Surrogate-model predictions for known or invented materials:

At the ML-r²SCAN level, Pt₁₃Ir₆Ag₃Y₃Ca₆ (space group P4/mbm, tetragonal) shows an absorption cross section per unit volume of a small sphere in water from 700 to 1350 nm of 4.57 μm²/μm³.